A fitted model's guesses for known or invented materials

When a rhombohedral LaAlO₃(011̄2)/rhombohedral CaSnF₆(112̄0) stack is calculated with ML-r²SCAN+rVV10 with HSE06 band edges, the valence band offset ΔEv (positive if lower in CaSnF₆) is 4.76 eV. When Mn₆Sb₂C (Fm3̄m) is calculated with ML-r²SCAN, quasi-harmonic to first order, the r²SCAN orientation-averaged coefficient of linear thermal expansion at room temperature is 15.9 ×10⁻⁶ K⁻¹.